Within ML-r2SCAN, V$_2$CaCs$_2$O$_6$I$_2$ in P2$_1$ is found to have a refractive index of 1.79.

Bi$_3$Al$_2$Rb$_3$ in Cmcm was studied in ML-r2SCAN, where its refractive index equals 3.03.

Within ML-r2SCAN and r2SCAN+rVV10, ordered K$_{0.5}$Li$_{0.5}$Br in P4/nmm is found to have a refractive index of 1.650.

LaZn3P3 in P63/m was studied in ML-r2SCAN, where its refractive index equals 3.38.

Within ML-r2SCAN, pseudo-scheelite cesium perrhenate is found to have a refractive index of 1.597.

Within ML-HSE06, MoO2(NO3)2 in P21/c is found to have a refractive index of 1.647.

Within ML-HSE06, Sn$_2$PdO$_6$ in C2/c is found to have a refractive index of 2.23.

Within ML-r2SCAN+U and HSE06, Nb$_2$Mn$_4$O$_9$ in P4$_2$/n is found to have a refractive index of 2.15.

BeCuRbTe$_2$ in Cmme was studied in ML-HSE06, where its refractive index equals 2.38.

LaGeNbO$_6$ in C2 was studied in ML-HSE06, where its refractive index equals 1.98.

MgGa2TiO6 in R3 was studied in ML-HSE06, where its refractive index equals 2.03.

Ti$_6$K$_2$S$_{13}$ in C2/m was studied in ML-HSE06, where its refractive index equals 2.83.

Within ML-r2SCANh, of the electrons alone, at long wavelengths, ordered Hg$_3$SrZr$_{0.5}$Ti$_{3.5}$O$_{12}$ in R3 is found to have a refractive index of 2.42.

Within ML-r2SCAN and r2SCAN+rVV10, AlPSe$_3$S in P1 is found to have a refractive index of 2.38.

KAuO2 in Cmcm was studied in ML-HSE06, where its refractive index equals 1.83.

B$_2$Ge$_2$O$_7$ in Fd$\bar{3}$m was studied in ML-HSE06, where its refractive index equals 1.83.